Provenance: each value below was estimated by a machine-learned model emulating the named method, and none was calculated or measured. Some random noise has been added.

The table lists the ML-predicted HSE06 defect-defect binding energy for TiO2 (I41/amd) containing one Hf atom in place of a host Ti atom and Ru occupying one Ti site as nearest neighbours (remark: all defects neutral) as 0.17 eV.
As for the vanadium interstitial immediately neighbouring F at an interstitial site in rutile TiO2, the complex binding energy (sum of the two neutral formation energies minus that of the neutral pair) with ML-predicted HSE06 comes out at 3.4 eV.
The neutral complex binding energy obtained with ML-predicted HSE06 for a single Na interstitial and the Pd_i defect side by side in anatase TiO2 is about 0.8 eV.
Evaluating the pair binding energy (neutral charge states, negative if unbound) for the Cu_i defect next to substitutional F on the As site in AlAs with ML-predicted HSE06 gives 1.7 eV.
This section concerns Mo occupying one Ce site as a nearest neighbour of Ni at a site normally held by Ce in CeO2 (Fm-3m), whose pair binding energy (energy of the isolated neutral defects minus that of the neutral pair) in ML-predicted HSE06 is 1.1 eV.
The ML-predicted HSE06 neutral-pair binding energy for one Be atom in place of a host Si atom and the Pd_i defect on neighbouring sites in zircon, ZrSiO4 is about 6.2 eV.
The value we adopt for the ML-predicted HSE06 binding energy (cost of moving the two defects far apart, all species neutral) of Si occupying one Zn site directly beside the Cr interstitial in zinc-blende ZnSe is 0.8 eV.
ML-predicted HSE06 predicts the pair dissociation energy (energy needed to split the neutral pair into isolated neutral defects) for a defect pair in Sc2O3 (Ia-3) with the Ru-on-Sc substitution next to Au at an interstitial site to be about 1.0 eV.
For the defect binding energy (pair and separate parts all uncharged, positive means bound) for a single Mo vacancy directly beside the Co_Mo substitutional defect in monolayer MoS2, the ML-predicted HSE06 value is 0.5 eV.
Q: What is the ML-predicted HSE06 pairing energy (isolated neutral defects minus neutral pair, positive if bound) for a complex of a single H atom replacing P and As occupying one Ga site at nearest-neighbour separation in GaP? A: 3.1 eV.
According to ML-predicted HSE06, the pair stabilization energy (energy saved by combining two neutral defects into a neutral complex) for an interstitial Cl atom and the Nb_i defect on neighbouring sites in C (Fd-3m) equals 5.6 eV.
The pair dissociation energy (energy needed to split the neutral pair into isolated neutral defects) that ML-predicted HSE06 assigns to Se on the N sublattice immediately neighbouring one Cu atom in an interstitial position in BN (F-43m) is 0.11 eV.
The pair binding energy (neutral charge states, negative if unbound) that ML-predicted HSE06 assigns to one Cl atom in place of a host O atom next to a single Ti interstitial in MgO is 0.1 eV.
